Neural-network predictions for known or invented materials

Within ML-r2SCAN+rVV10 with HSE06 band edges, Mo5Si3 (110) on a La2O2S (01-11) substrate (remark: this method failed a lab check) is found to have an n-type Schottky barrier of 1.14 eV.
Within ML-r2SCAN+rVV10 with HSE06 band edges, Nb3B4 (001) on a CuPN2 (110) substrate (remark: this method failed a lab check) is found to have an n-type Schottky barrier of 2.04 eV.
Within ML-r2SCAN+rVV10 with HSE06 band edges, NbP (101) on an As2Se3 (010) substrate (remark: this method failed a lab check) is found to have an n-type Schottky barrier of 1.18 eV.
Within ML-r2SCAN+rVV10 with HSE06 band edges, RuAl (100) on a PbI2 (0001) [4H polytype] substrate (remark: this method failed a lab check) is found to have an n-type Schottky barrier of 0.35 eV.
P63/mmc Zr(10-11) on I-42d CuPN2(110), fit 2 was studied in ML-r2SCAN+rVV10 with HSE06 band edges (remark: this method failed a lab check), where its n-type Schottky barrier equals 1.81 eV.
Within ML-r2SCAN+rVV10 with HSE06 band edges, Ti2AlN (0001) on a Hf2N2S (01-11) substrate (remark: this method failed a lab check) is found to have an n-type Schottky barrier of -0.04 eV.
Within ML-r2SCAN+rVV10 with HSE06 band edges, BaPd (010) on a CoCr2O4 (111) substrate (remark: this method failed a lab check) is found to have an n-type Schottky barrier of 1.56 eV.
Within ML-r2SCAN+rVV10 with HSE06 band edges, NiAl (110) on a SiS2 (110) substrate, fit 2 (remark: this method failed a lab check) is found to have an n-type Schottky barrier of 1.13 eV.
Within ML-r2SCAN+rVV10 with HSE06 band edges, P42/nmc Nb4O5(100) on R3m GeTe(11-20) (remark: this method failed a lab check) is found to have an n-type Schottky barrier of 0.55 eV.
Within ML-r2SCAN+rVV10 with HSE06 band edges, Pm-3m PrMg(110) on I41/a NbO2(101) (remark: this method failed a lab check; 4f levels left out) is found to have an n-type Schottky barrier of 0.33 eV.
MgAg (110) on a BaS (100) substrate, fit 2 was studied in ML-r2SCAN+rVV10 with HSE06 band edges (remark: this method failed a lab check), where its n-type Schottky barrier equals 0.51 eV.
Within ML-r2SCAN+rVV10 with HSE06 band edges, P42/mnm TaO2(100) on Imma MgB7(010) (remark: this method failed a lab check) is found to have an n-type Schottky barrier of 1.15 eV.
TbAs (100) on a MgS (100) substrate was studied in ML-r2SCAN+rVV10 with HSE06 band edges (remark: this method failed a lab check; 4f levels left out), where its n-type Schottky barrier equals 1.66 eV.
Within ML-r2SCAN+rVV10 with HSE06 band edges, δ-NbN (100) on a MnTiO3 (10-14) substrate (remark: this method failed a lab check) is found to have an n-type Schottky barrier of 0.82 eV.
ZrH2 (112) on a Ge2ON2 (010) substrate was studied in ML-r2SCAN+rVV10 with HSE06 band edges (remark: this method failed a lab check), where its n-type Schottky barrier equals 1.60 eV.
Within ML-r2SCAN+rVV10 with HSE06 band edges, TiGe2 (111) on a SnSe (111) [Cmcm] substrate (remark: this method failed a lab check) is found to have an n-type Schottky barrier of 0.27 eV.
Within ML-r2SCAN+rVV10 with HSE06 band edges, I41md NbAs(001) on Fm-3m SrTe(100) (remark: this method failed a lab check) is found to have an n-type Schottky barrier of 0.27 eV.
hexagonal La (0001) on a Cr2O3 (0001) substrate was studied in ML-r2SCAN+rVV10 with HSE06 band edges (remark: this method failed a lab check), where its n-type Schottky barrier equals 1.23 eV.
hexagonal NbN (10-10) on a TiO2 (112) [I4_1/amd] substrate was studied in ML-r2SCAN+rVV10 with HSE06 band edges (remark: this method failed a lab check), where its n-type Schottky barrier equals 0.69 eV.
Within ML-r2SCAN+rVV10 with HSE06 band edges, MnAl (001) on an InGaP2 (112) [zincblende (110)] substrate (remark: this method failed a lab check) is found to have an n-type Schottky barrier of 0.81 eV.
Within ML-r2SCAN+rVV10 with HSE06 band edges, PtIn2 (110) on an InTaO4 (11-1) substrate (remark: this method failed a lab check) is found to have an n-type Schottky barrier of 1.83 eV.
Within ML-r2SCAN+rVV10 with HSE06 band edges, Fm-3m Au(111) on Pna21 MgGeN2(010), fit 2 (remark: this method failed a lab check) is found to have an n-type Schottky barrier of 2.08 eV.
Within ML-r2SCAN+rVV10 with HSE06 band edges, Mg (10-11) on a SrO (100) substrate (remark: this method failed a lab check) is found to have an n-type Schottky barrier of 0.87 eV.
Within ML-r2SCAN+rVV10 with HSE06 band edges, Pm (0001) on a Te (10-10) substrate (remark: this method failed a lab check; 4f levels left out) is found to have an n-type Schottky barrier of 0.33 eV.